{"compound": "RuPdMoBi6Ba", "space_group": "#157", "method": "ML-r2SCAN+rVV10", "estimated electronic band gap [eV]": 0.00}